Approximate values from a learned model for materials that may not exist (not calculations).

tetragonal Sc21Hf3Si8N8 (space group No. 107), neutral N monovacancy, μ_N at the N-rich limit by ML-DFT (r2SCAN) -> formation energy 4.31 eV